Machine-learning estimates, not calculations

In0.5Ga0.5As, with In and Ga in alternate (001) planes (the real alloy is mostly random), I-on-As substitution with a single W atom replacing Ga as its nearest neighbour by ML-HSE06 => binding energy, neutral complex from neutral partners 0 eV
monoclinic HfO2, single Fe atom replacing Hf as a nearest neighbour of Sn substituting for Hf by ML-estimated HSE06 => Fermi-level-dependent binding energy at mid-gap 0.01 eV
monoclinic ZrO2 (space group P21/c), Li at a site normally held by Zr directly beside Al at a site normally held by Zr by ML-predicted HSE06 => energy released by the reaction Al_Zr(-1) + Li_Zr(-3) → Al_Zr–Li_Zr(-4) -0.09 eV
β-Ga2O3, nearest-neighbour pair of the Mn interstitial and As at a site normally held by Ga by estimated HSE06 => neutral complex dissociation energy 0.47 eV
wurtzite AlN, Sn substituting for Al immediately neighbouring a single Sc atom replacing Al by estimated HSE06 => Fermi-level-dependent binding energy at mid-gap -0.02 eV
cubic GaAs, Be at an interstitial site immediately neighbouring the Cl_As substitutional defect by estimated HSE06 => energy gain upon Cl_As(0) + Be_i(+2) → Cl_As–Be_i(+2) 0.74 eV
zinc-blende GaP, In replacing a Ga atom next to Se substituting for P by surrogate HSE06 => binding energy (Fermi level at mid-gap) 0.03 eV
bulk hexagonal BN, nearest-neighbor pair of interstitial Fe and Zr replacing a B atom by estimated HSE06 => neutral complex dissociation energy 1.66 eV
3C-SiC, Al_Si substitution paired with germanium substituting for silicon by ML-HSE06 => equilibrium binding energy at mid-gap -0.07 eV
bixbyite In2O3, Ti_In-C_i complex by ML-estimated HSE06 => binding energy when E_F lies at the conduction band's bottom 0.64 eV
HfZrO4 (space group Pc), Al on Hf's site next to Li on Zr's site, an ordered alloy by surrogate HSE06 => reaction energy gain for Al_Hf(0) + Li_Zr(0) → Al_Hf–Li_Zr(0) 1.33 eV
wurtzite GaN (space group P63mc), complex of P occupying one N site and interstitial K at nearest-neighbour separation by ML-estimated HSE06 => pair binding energy (P_N(0) + K_i(+1) → P_N–K_i(+1)) 0.18 eV
diamond-cubic Ge (space group Fd-3m), Ti_Ge substitutional defect paired with H at an interstitial site at nearest-neighbour distance by surrogate HSE06 => energy released by the reaction Ti_Ge(0) + H_i(+1) → Ti_Ge–H_i(+1) 0.34 eV
Si-I, H interstitial defect paired with a vanadium interstitial defect by ML-estimated HSE06 => E_b (H_i^1- + vanadium_i^1+ → (H_i–vanadium_i)^0, energy released on pairing) 1.86 eV
cuprite (Cu2O), N on O's site next to interstitial Mn by surrogate HSE06 => neutral complex dissociation energy 1.94 eV
cubic InP (space group F-43m), C on P's site next to Sc on In's site by ML-HSE06 => association energy for C_P(-1) + Sc_In(0) + h⁺ → C_P–Sc_In(0) 0 eV
HfSiO4 (space group I41/amd), Sn on the Hf site beside a N_O substitution by estimated HSE06 => complex binding energy for total charge 0 0.31 eV
cubic Y2O3, nearest-neighbor pair of a chlorine interstitial and a calcium atom occupying an yttrium site by surrogate HSE06 => complex binding energy, Ca_Y(-1) + Cl_i(0) → Ca_Y–Cl_i(-1) 0.36 eV
zinc-blende BAs, In_B substitution paired with a H atom at an interstitial site by ML-predicted HSE06 => charge-conserving binding energy for In_B(0) + H_i(0) → In_B–H_i(0) 0.15 eV
anatase TiO2 (space group I41/amd), single C atom replacing Ti immediately neighbouring substitutional B on the Ti site by estimated HSE06 => binding energy of the neutral pair 0.63 eV
alpha-Al2O3, Fe on Al's site next to interstitial Li by surrogate HSE06 => association energy for Fe_Al(0) + Li_i(+1) → Fe_Al–Li_i(+1) 0.12 eV
rock-salt MgO, Sb substituting for Mg paired with an extra, interstitial F atom by ML-predicted HSE06 => energy released by the reaction Sb_Mg(+3) + F_i(-1) → Sb_Mg–F_i(+2) 1.5 eV
rutile GeO2 (space group P42/mnm), nearest-neighbour pair of Mo at a site normally held by Ge and a vacancy on the O sublattice by ML-HSE06 => binding energy (positive if they attract) (Mo_Ge(0) + v_O(0) → Mo_Ge–v_O(0)) 1.18 eV
orthorhombic Si2N2O, Zn atom occupying a Si site next to a Na interstitial by surrogate HSE06 => equilibrium binding energy at mid-gap 2.06 eV